Approximate values: calculated results with some random noise added.

Note on a substitutional Ge atom complexed with a Li interstitial defect (Ge_Si–Li_i) in c-Si: binding energy Eb (positive = bound) for neutral pair from neutral constituents with approximate HSE06 is 0.5 eV.
For the site energy when replacing silicon in the interior of Si0.5Ge0.5, with the main interface site taken as zero for substitutional Al on Ge or Si sites at the Si0.5Ge0.5/Si(001) interface (at a coverage of 1.69 × 10¹⁴ atoms cm⁻²) (remark: the alloy is an ordered stand-in), the approximate r2SCAN value is about -0.10 eV.
For the segregation energy from bulk Ge for substitutional C on Ge or Si sites at the Ge/Si(110) interface (at a coverage of 0.8 × 10¹⁴ atoms cm⁻²), the approximate r2SCAN value is -0.3 eV.
Approximate r2SCAN | N migration by the vacancy mechanism in HfO2 (Pca21, polar orthorhombic, on O's site, paired with a vacancy of O, charge -1) (remark: The program warned of excitonic_instability at the lowest form or on the highest hop, so an electronic state may not be the lowest; At the highest saddle the closed shell isn't the lowest electronic state; If the spin changes on the way, to 2 unpaired electrons, the barrier in HSE06 could be as low as 3.03 eV) | upper bound to the energy barrier for migration in three dimensions | 3.6 eV
The (-1/0) thermodynamic transition level above the valence band edge obtained with approximate r2SCAN for C-site O complexed with C-site O (OC–OC) in 4H-CSi is 2.5 eV.
This section concerns a rhombohedral Al2O3(0001)/cubic PbTe(111) stack, whose interfacial work of separation in approximate r²SCAN+rVV10 is 1.5 J/m2.
For the Ec(PtS) - Ec(ZnFe2O4) of tetragonal PtS(110)/cubic ZnFe2O4(111), approximate r²SCAN+rVV10 with HSE06 band edges yields -0.19 eV.
System: silicon contacted by amorphous Ni0.50Si0.50 (sample 3) with P in place of Si at site 1 of plane 2 (4 neighboring Si atoms); functional: approximate HSE06 (Ansatz, unrelaxed, k points: 2); segregation energy relative to the bulk: -1.30 eV.
If approximate r²SCAN+rVV10 with HSE06 band edges is used for Cmce P(010) on C2/m HgCdO2(11-1), the resulting Ev(P) - Ev(HgCdO2) is about 1.39 eV.
For As on C's site next to Si on C's site in C (Fd-3m), approximate HSE06 gives the binding energy Eb (positive = bound) for neutral pair from neutral constituents as -2.19 eV.
Going by approximate r2SCAN, the segregation energy from bulk Si for substitutional Se on Ge or Si sites at the Ge/Si(111) interface (at a coverage of 1.95 × 10¹⁴ atoms cm⁻²) should be about 0.02 eV.
At the approximate r²SCAN+rVV10 with HSE06 band edges level, the Ec(BeS) - Ec(SiO2) for F-43m BeS(110) on P3221 SiO2(01-11) is about -2.2 eV.
Based on approximate r2SCAN, the energy barrier for three-dimensional migration for Sb_i migration in BN (F-43m, zinc-blende, -1 charge state) is estimated at about 5.77 eV.
Question: For Pt_i migration in HfO4Si (I4_1/amd, zircon-type, neutral), what is the E_mig along [0 0 1] in approximate HSE06? Answer: 1.58 eV.
For reference, the approximate r²SCAN+rVV10 with HSE06 band edges Ev(Ge) - Ev(PbZrO3) for cubic Ge(110)/orthorhombic PbZrO3(001) is about 2.42 eV.
Going by approximate r²SCAN+rVV10 with HSE06 band edges, the Ev(Ca3SnO) - Ev(KErS2) for cubic Ca3SnO(110)/rhombohedral KErS2(10-14) (remark: 4f levels left out) should be about 3.22 eV.
If approximate r²SCAN+rVV10 is used for 1L-HfSe2 on an Ir(100) electrode (remark: the sheet didn't stay whole), the resulting unrelaxed separation energy per unit area is about 3.02 J/m2.
For the Ge–ZnSSe (Se content 56.25%) heterointerface, pseudomorphic on Ge(110) (remark: this method failed a lab check: barrier for electrons), the Ec(ZnS0.4375Se0.5625) - Ec(Ge) at the approximate HSE06 + SOC level of theory is about -0.1 eV.
